Surrogate-model predictions

We ran estimated r²SCAN+rVV10 on hexagonal Y₅Si₃ (0001) on a tetragonal TlInTe₂ (100) substrate (remark: this method failed a lab check: work of separation) and found that its interfacial work of separation is 1.81 J/m^2.